Properties predicted by machine learning for possibly hypothetical materials.

[ML-DFT-r2SCAN] Fe₃Ir₂Pd₄Pt₃ intermetallic (No. 44): Curie Weiss temperature = 402 K
[ML-DFT-r2SCAN] YNi₅Al₇ intermetallic (No. 44): interband ε2 (1 eV) = 43.7
[ML-DFT-r2SCAN] La₂Ni₃AgAs₄ (lanthanum nickel silver arsenide) (No. 115): interband ε2 (1.5 eV) = 15.4
[ML-DFT-r2SCAN] ScTi₂Sb (scandium titanium antimonide) (No. 123): interband ε2 (1.25 eV) = 26.7
[ML-DFT-r2SCAN] CaIr₂Mg₅ intermetallic (No. 71): interband ε2 (0.75 eV) = 42.6
[ML-DFT-r2SCAN] MgCuAgZn intermetallic (No. 6): Poisson ratio = 0.350
[ML-DFT-r2SCAN] AlVZnFeCu4 (P1): lowest plasma frequency = 2.73 eV
[ML-r2SCAN+rVV10] Cs₂TlUSe₄ (cesium thallium uranium selenide) (No. 10): density = 6.13 g/cm³
[ML-DFT-r2SCAN] ErPtSi (R3): sunlight absorbed by an opaque piece = 49.9 %
[ML-r2SCAN+rVV10] Si₃Ge₃Cl₁₀O₇ (No. 11): vibrational free energy (1000 K) = -293 meV/atom
[ML-DFT-r2SCAN] Ni₃Mg₂Ag₄ intermetallic (No. 164): interband ε2 (1.25 eV) = 19.7
[ML-DFT-r2SCAN] Ti₆Ga₂Pt intermetallic (No. 71): reflectance (450 nm) = 50.3 %